Estimates for ideal, clean interfaces

Formula  Method  Remark  Result
Im-3m Ir3Ge7(110) on F-43m TiCoSb(110)  ML-r²SCAN+rVV10  this method failed a lab check: work of separation  work of separation per unit area 3.01 J/m2
P63/mmc V2GaC(0001) on Fm-3m RbCl(100)  ML-r²SCAN+rVV10  this method failed a lab check: work of separation  work of separation per unit area 0.45 J/m2
Fm-3m Pt(111) grown on P6₃22 Ni₃N(11-21)  ML-r²SCAN+rVV10  -  work of separation per unit area 3.84 J/m2
P4/nmm BiOCl(001) grown on Cmc2₁ SrBi₂Ta₂O₉(100)  ML-r²SCAN+rVV10  -  work of separation per unit area 0.45 J/m2
Fm-3m ThP(100) grown on P4₂/mnm ZnSb₂O₆(100)  ML-r²SCAN+rVV10  this method failed a lab check: work of separation  work of separation per unit area 3.1 J/m2
P4/mmm FePt(100) grown on I4/mmm Tb₂O₂Te(101)  ML-r²SCAN+rVV10  this method failed a lab check: work of separation  work of separation per unit area 1.95 J/m2
Pmn2₁ WTe₂(001) grown on P6₃mc CuI(10-10)  ML-r²SCAN+rVV10  this method failed a lab check: work of separation  work of separation per unit area 0.2 J/m2
Cmcm HfGe2(010) on I-43d Bi4Si3O12(100)  ML-r²SCAN+rVV10  this method failed a lab check: work of separation  work of separation per unit area 1.96 J/m2
Fm-3m Rh₂P(110) grown on Pnma LaGaO₃(100)  ML-r²SCAN+rVV10  this method failed a lab check: work of separation  work of separation per unit area 1.36 J/m2
R-3m Sr2NBr(0001) on Pm-3m CsCl(110)  ML-r²SCAN+rVV10  -  work of separation per unit area 0.18 J/m2
Fm-3m HfC(100) grown on Pm-3m ScAl₃(100)  ML-r²SCAN+rVV10  -  work of separation per unit area 2.33 J/m2
Im-3m Mo(110) grown on Fm-3m NdSb(100)  ML-r²SCAN+rVV10  -  work of separation per unit area 2.39 J/m2
interface between Pt₃Sn(111) and TiAl-terminated antiperovskite-structured Ti₃AlN(001)  ML-r²SCAN+rVV10  this method has passed no lab check, and failed one on pairs that react  interface separation energy 3.73 J/m2
P63/mmc MoSe2(0001) on P63/mmc SrAgP(0001)  ML-r²SCAN+rVV10  -  work of separation per unit area 0.71 J/m2
Pnma Ni₂Si(100) grown on Fd-3m YPt₂(110)  ML-r²SCAN+rVV10  -  work of separation per unit area 3.37 J/m2
Cmcm SrSn(111) on F-43m AlP(110)  ML-r²SCAN+rVV10  this method failed a lab check: work of separation  work of separation per unit area 1.04 J/m2
I4/mmm Y2BiO2(001) on F-43m LiAlSi(100)  ML-r²SCAN+rVV10  this method failed a lab check: work of separation  work of separation per unit area 2.32 J/m2
R-3c NdAlO₃(10-14) grown on Ia-3 Y₂O₃(110)  ML-r²SCAN+rVV10  -  work of separation per unit area 1.84 J/m2
Cmmm Ta₅B₆(010) grown on P-3m1 Ni₂In₃(0001)  ML-r²SCAN+rVV10  -  work of separation per unit area 2.29 J/m2
P-3m1 MgBe₂N₂(10-11) grown on I4₁/a CaWO₄(001)  ML-r²SCAN+rVV10  -  work of separation per unit area 0.62 J/m2
P-31m Ta2N(0001) on P6/mmm AlB2(0001)  ML-r²SCAN+rVV10  -  work of separation per unit area 7.2 J/m2
F-43m BeTe(110) grown on I-42d CuGaSe₂(101)  ML-r²SCAN+rVV10  -  work of separation per unit area 0.35 J/m2
Pm-3m PrHg(110) grown on P4₂/mnm MnF₂(100)  ML-r²SCAN+rVV10  this method failed a lab check: work of separation  work of separation per unit area 1.48 J/m2
P6₃/mmc TiSe(10-10) grown on P6₃/mmc InGaO₃(0001)  ML-r²SCAN+rVV10  this method failed a lab check: work of separation  work of separation per unit area 1.32 J/m2
Fm-3m Rb₂TeCl₆(100) grown on P4/mbm KAlF₄(001)  ML-r²SCAN+rVV10  -  work of separation per unit area 0.12 J/m2
Cmcm FeAl6(111) on Fm-3m Au(111)  ML-r²SCAN+rVV10  -  work of separation per unit area 2.67 J/m2
P42/nmc Nb4O5(100) on I41/amd YSi2(001)  ML-r²SCAN+rVV10  -  work of separation per unit area 2.79 J/m2
interface between Co(0001) and TiSi₂(010) (C54 type)  ML-r²SCAN+rVV10  this method has passed no lab check, and failed one on pairs that react  interface separation energy 3.82 J/m2
Im-3m Li(110) grown on Im-3m W(110)  ML-r²SCAN+rVV10  -  work of separation per unit area 2.38 J/m2
Cmcm TiSi₂(001) grown on Pnma CaH₂(100)  ML-r²SCAN+rVV10  this method failed a lab check: work of separation  work of separation per unit area 1.51 J/m2
Cmcm Y3Ge4(001) on P-3m1 La2O2Se(0001)  ML-r²SCAN+rVV10  this method failed a lab check: work of separation  work of separation per unit area 1.24 J/m2
Cmcm Pd₃Te₂(010) grown on R-3m PdCoO₂(0001)  ML-r²SCAN+rVV10  -  work of separation per unit area 3.18 J/m2